Neural-network predictions.

P-4m2 Si3Ge(210) [diamond structure (310)] on P63/mmc InSe(0001) by ML-r²SCAN+rVV10 (remark: this method failed a lab check) => work of separation 0.40 J/m²
c-BN(110)/TiIr interface by ML-r²SCAN => interface energy 2.91 J/m²
I4$_{1}$/amd Mg$_{2}$NF(001) with a Fm$\bar{3}$m MgO(100) overlayer, lattice match 2 by ML-r²SCAN+rVV10 with HSE06 band edges => valence offset (film less substrate) -1.68 eV
InAlAs$_{2}$(110)/Nb$_{5}$Si$_{3}$ interface by ML-r²SCAN => interface energy 1.31 J/m²
C$_{2}$In$_{3}$NSc$_{6}$ (C2/m, No. 12) by ML-r²SCAN => estimated band gap 0.00 eV
(1 1 0) BNbTa$_{3}$ surface (Cmcm, No. 63) by ML-r²SCAN => surface energy 3.02 J/m2
amorphous Zr90Co10 oxide by ML-r²SCAN+rVV10 (remark: a learned potential made the glass) => density 5.54 g/cm³
I4/mcm Pt$_{3}$Ge(101) on top of F$\bar{4}$3m ZnS(111)A by ML-r²SCAN+rVV10 with HSE06 band edges (remark: this method failed a lab check) => electron barrier 1.96 eV